Compound  Space group  Case  Theory  Remark  Result
GeMn2O3  Cc  As atom occupying a Ge lattice site (As_Ge)  an ML model of the study of a defect (r²SCAN, against HSE06's band edges, with one trapped carrier's self-interaction removed)  further charges may be stable  energy of formation of the defect with the Fermi energy at the gap centre, in the growth limit that favours it 1.3 eV
ScFe2 on Ge(001)  -  -  ML-r²SCAN with HSE06 band edges  this method failed a lab check  n-type SBH 0.3 eV